Surrogate-model predictions

{"formula": "cubic Co2FeAl(110)/orthorhombic HfSi2(010)", "xc": "ML-estimated r²SCAN+rVV10", "interface separation energy [J/m^2]": 3.9}
{"formula": "cubic Co2MnGa(110)/tetragonal ScVO4(101)", "xc": "ML-estimated r²SCAN+rVV10", "remark": "this method failed a lab check: work of separation", "interface separation energy [J/m^2]": 1.2}
{"formula": "tetragonal MnPt(110)/cubic AlP(110)", "xc": "ML-estimated r²SCAN+rVV10", "remark": "this method failed a lab check: work of separation", "interface separation energy [J/m^2]": 2.07}
{"formula": "Immm LiC(101) on R-3m YOF(01-12)", "xc": "ML-estimated r²SCAN+rVV10", "interface separation energy [J/m^2]": 0.66}
{"formula": "tetragonal TiAl3(112)/orthorhombic AlGaN2(010) [wurtzite (10-10)]", "xc": "ML-estimated r²SCAN+rVV10", "remark": "this method failed a lab check: work of separation", "interface separation energy [J/m^2]": 2.49}
{"formula": "Cr(110)/delafossite-structured PtCoO2(11−20) interface", "xc": "ML-estimated r²SCAN+rVV10", "remark": "this method has passed no lab check, and failed one on pairs that react", "work of interfacial separation per unit area [J/m^2]": 3.91}
{"formula": "Pm-3m CoAl(111) on Fm-3m Co(111)", "xc": "ML-estimated r²SCAN+rVV10", "interface separation energy [J/m^2]": 4.11}
{"formula": "Im-3m Fe(110) on Fd-3m TiW(100) [bcc (100)]", "xc": "ML-estimated r²SCAN+rVV10", "interface separation energy [J/m^2]": 4.57}
{"formula": "P41212 Ti5Si4(101) on Pbam Ti9Se2(010)", "xc": "ML-estimated r²SCAN+rVV10", "interface separation energy [J/m^2]": 2.92}
{"formula": "cubic LiZn(100)/cubic NbRuSb(100)", "xc": "ML-estimated r²SCAN+rVV10", "remark": "this method failed a lab check: work of separation", "interface separation energy [J/m^2]": 2.1}
{"formula": "tetragonal Ni2B(110)/cubic ScNi2(111)", "xc": "ML-estimated r²SCAN+rVV10", "interface separation energy [J/m^2]": 4.3}
{"formula": "Ca(111)/rhombohedral trifluoride-structured AlF3(01−12) interface", "xc": "ML-estimated r²SCAN+rVV10", "remark": "this method failed a lab check: a work of adhesion's change between two substrates", "work of interfacial separation per unit area [J/m^2]": 1.08}